Estimates, from a fitted model

Columns: ML-estimated band-gap energy [electronvolts]; ML-estimated highest phonon frequency [cm-1]; ML-estimated enthalpy of formation ΔH_f [eV atom⁻¹]
Cs$_{0.8}$Rb$_{1.2}$Ba$_3$P$_4$O$_{14}$: 6.39 1141 -2.95
CuAl$_{0.9}$Nd$_{0.1}$S$_2$: 3.14 460 -1.05
TaCu$_3$F$_4$: 1.80 511 -1.79
Ce$_2$Zn$_2$Te$_2$O$_3$: 2.04 491 -2.35
Rb3Tb2AsP2Se10: 1.92 437 -1.11
Gd2Se0.3S0.7O2: 3.94 492 -3.55
RbS$_3$H$_3$C$_2$: 3.87 2959 -0.26
SrInFeO$_4$: 2.19 674 -2.24
Rb$_{1.85}$Cs$_{0.15}$WS$_4$ (space group #62): 2.57 494 -1.08
RbBW$_3$O$_8$: 1.66 1167 -2.21
Tl0.8In0.8Ge0.2Se2: 1.84 263 -0.54
Nd$_2$MoO$_6$: 3.36 870 -3.09
Na$_5$GaS$_4$: 3.37 369 -1.26
Pb$_{0.621}$Cd$_{0.3}$Sr$_{0.0766}$Ba$_{0.0024}$F$_2$: 5.38 398 -2.50
HgPdBr: 1.65 229 -0.44
Ag0.92Li0.08CuHgGeSe4: 0.83 312 -0.28
K$_{0.2}$Rb$_{0.8}$Br: 6.79 109 -2.02
MnNiO2: 3.26 418 -1.66
Ba$_{0.1}$Ca$_{1.9}$ZnAs$_2$: 1.39 252 -1.05
MgAlGaTe$_4$: 1.96 324 -0.67
HgBiO$_2$Br (space group #62): 2.59 560 -0.95
Cs1.8Rb0.2PtCl6: 2.13 341 -1.47
PtMoON$_2$: 1.41 1012 -0.42
Tm$_{0.8}$Lu$_{0.2}$N: 1.72 474 -2.03